Machine-learning estimates, not calculations

Compound, Symmetry, Case, Theory, Migration barrier [eV]
3C-SiC, No. 216, "interstitial I (I_i) diffusion, +1 charge state", ML-estimated r2SCAN meta-GGA, 1.68